Machine-learning estimates, not calculations

At the ML-predicted HSE06 level, the nearest-neighbour configuration of the Nb-on-Zn substitution and one Ti atom in place of a host In atom in crystalline InGaZnO4, with Ga and Zn ordered in rows shows a pair binding energy at total charge +4 of -0.62 eV.

At the estimated HSE06 level, the In_Si-Co_i pair in 4H-SiC (P63mc) shows a binding energy (positive if they attract) (In_Si(-1) + Co_i(0) → In_Si–Co_i(-1)) of 0.26 eV.

At the surrogate HSE06 level, In on O's site next to Ta on In's site in c-In2O3 (remark: shallow levels aren't counted) shows a ε(+2/+1) referenced to the valence band edge of 1.32 eV.

At the ML-HSE06 level, the nearest-neighbour pair of the Ge interstitial and an extra Co atom between lattice sites in alpha-quartz GeO2 (P3121) (remark: shallow levels aren't counted) shows a location of ε(+4/+3) above the valence band edge of 1.32 eV.

According to ML-estimated r2SCAN, Ta in interstitial configuration in the +1 charge state in wurtzite AlN has a migration enthalpy of 1.82 eV.

According to ML-r2SCAN, migration of interstitial Se in BeO (P63mc) (wurtzite, charge +2) has a migration barrier of 2.02 eV.

At the ML-predicted r2SCAN level, vacancy-assisted Al on In sites (with V_In) in charge state -3 in InP (zinc-blende) shows a hopping barrier for long-range diffusion of 2.19 eV.

At the ML-HSE06 level, As on W's site next to Ga on W's site in bulk 2H-WSe2 shows a binding energy (positive if they attract) (between neutral defects) of 0.52 eV.

According to ML-predicted HSE06, a complex of lanthanum replacing a hafnium atom and oxygen replacing a hafnium atom in ferroelectric orthorhombic HfO2 has a fixed-charge binding energy for La_Hf(0) + O_Hf(+2) → La_Hf–O_Hf(+2) of 1.12 eV.

At the ML-predicted HSE06 level, interstitial Be paired with the Pd-on-Si substitution at nearest-neighbour distance in diamond cubic Si (remark: shallow levels aren't counted) shows a +1/0 thermodynamic level below the CBM of 0.67 eV.

According to ML-HSE06, Ta_int carrying total charge +2 in Y3Al5O12 (Ia-3d) (garnet) has a migration barrier of 1.44 eV.

According to surrogate HSE06, the N_O-S_O pair in cubic Sc2O3 (Ia-3) (remark: shallow levels aren't counted) has a position of the +3/+1 level above the VBM of 1.99 eV.

According to estimated r2SCAN, interstitial palladium diffusion in GaAs (F-43m) (zinc-blende, charge +2) has a migration barrier of 0.65 eV.

According to ML-HSE06, an interstitial Ni atom paired with Cl occupying one O site at nearest-neighbour distance in alpha-Al2O3 has a binding energy (positive if they attract) (Cl_O(+1) + Ni_i(+1) → Cl_O–Ni_i(+2)) of -0.22 eV.

At the estimated HSE06 level, Re on the Si sublattice directly beside one Ge atom in place of a host Si atom in α-quartz SiO2 (P3221) (remark: shallow levels aren't counted) shows a +2/+1 charge-state transition energy above the VBM of 1.69 eV.

According to ML-estimated HSE06, a complex of La replacing a Mo atom and Si on the Mo site in 2H-MoS2 (P63/mmc) has a pair binding energy (La_Mo(-1) + Si_Mo(0) → La_Mo–Si_Mo(-1)) of 0.91 eV.

At the ML-estimated HSE06 level, the 1NN complex of a single Fe atom replacing Zr with the W_Zr substitutional defect in monoclinic ZrO2 (remark: shallow levels aren't counted) shows a E(-1/-2) − E_VBM of 3.99 eV.

According to ML-estimated DFT-HSE06, interstitial vanadium diffusion in bulk 2H-WS$_2$ (q = +2) has a migration barrier of 1.4 eV.

According to ML-estimated HSE06, interstitial Cu next to interstitial K in rutile SnO2 (P42/mnm) has a binding energy evaluated at the conduction band's bottom of -0.13 eV.

According to surrogate HSE06, the nearest-neighbour configuration of an extra Li atom between lattice sites and the V_O defect in hexagonal La2O3 has a Fermi-level-dependent binding energy at mid-gap of -0.17 eV.

At the ML-HSE06 level, Ga on Ti's site next to I on O's site in anatase (TiO2) shows a complex binding energy with E_F at mid-gap of 0.58 eV.

According to surrogate HSE06, one Na atom in an interstitial position next to a single Al atom replacing Si in beta-Si3N4 has a binding energy for all-neutral constituents of 5.38 eV.

According to ML-predicted HSE06, the C_O-Cl_i complex in rhombohedral LaAlO3 (R-3c) has a binding energy (positive if they attract) (C_O(-1) + Cl_i(0) → C_O–Cl_i(-1)) of 1.21 eV.

At the ML-r2SCAN level, K_Ru–V_Ru pair in Ru (hcp) shows a migration barrier of 2.55 eV.

At the ML-r2SCAN level, Ir-site Nb with an adjacent Ir vacancy in fcc Ir shows an activation energy for migration of 2.46 eV.

According to ML-estimated HSE06, Cd on Sr's site next to In on Ti's site in antiferrodistortive SrTiO3 (remark: shallow levels aren't counted) has a (0/-1) level measured from the valence band maximum of 0.45 eV.

At the ML-predicted HSE06 level, a complex of S substituting for O and Zn in place of one Y atom in C-type Y2O3 (remark: shallow levels aren't counted) shows a +1/-1 ionization level above the VBM of 2.2 eV.

According to estimated HSE06, the O vacancy paired with a Ga interstitial in β-Ga2O3 (remark: shallow levels aren't counted) has a ε(+3/+1) − E_V of 3.56 eV.

According to ML-estimated HSE06, the La_In-Sb_Ga complex in CuAu-I ordered InGaAs2 (P-4m2) (an ordered alloy) has a Fermi-level-dependent binding energy at the valence band's top of -0.03 eV.

According to estimated HSE06, a missing zirconium atom beside rhenium in place of one hafnium atom in HfZrO4 (Pc) (an ordered alloy) has a stabilization energy of the pair in Re_Hf(+3) + v_Zr(-4) → Re_Hf–v_Zr(-1) of 2.65 eV.

According to estimated r2SCAN, the 0 state of diffusing He interstitials in CdTe (zinc-blende) has a migration barrier of 0.6 eV.

At the surrogate r2SCAN level, Sn_i^+4 in zircon, ZrSiO4 shows a diffusion barrier of 1.22 eV.